{"formula": "ScInO", "sg": "#123", "xc": "ML-r2SCAN+rVV10", "light transmittance τv of a 10 nm layer [%]": 35.0}
{"formula": "ordered Ce3AsSe0.5S1.5", "sg": "#12", "xc": "ML-r2SCAN+rVV10", "reflectance at 633 nm [%]": 23.1}
{"formula": "BaLa2HfN4", "sg": "#63", "xc": "ML-r2SCAN shifted to the HSE06 gap", "index of refraction along c at a wavelength of 589 nm": 2.77}
{"formula": "Fe2SiGe2O8", "sg": "#36", "xc": "ML-r2SCAN+U", "total magnetic moment per atom [μ_B/atom]": 0.000}